These calculated values have been blurred a little, so none is exact

Be migration by the vacancy mechanism in AlAs (F-43m) (zinc-blende, on Al's site, paired with a vacancy of Al, charge -4) was studied in approximate r2SCAN (remark: The guest and the vacancy have formal charges of one sign, so they may repel, and be kept together only by the definition), where its migration barrier (in all three dimensions) equals 1.97 eV.

Within approximate r2SCAN, Br$_{\mathrm{i}}$ diffusion in α-quartz germanium oxide (1+ charge state) is found to have a migration barrier (along [0 0 1]) of 0.92 eV.

Within approximate r2SCAN, O-vacancy-assisted migration of O-site N in hexagonal lanthanum(III) oxide (1- charge state) (remark: At the highest saddle the closed shell isn't the lowest electronic state) is found to have a migration barrier (within the (0 0 1) plane) of 2.28 eV.

W$_{\mathrm{i}}$ diffusion in zinc-blende ZnSe (3+ charge state, unpaired electrons: 3) was studied in approximate HSE06, where its migration barrier (in all three dimensions) equals 1.35 eV.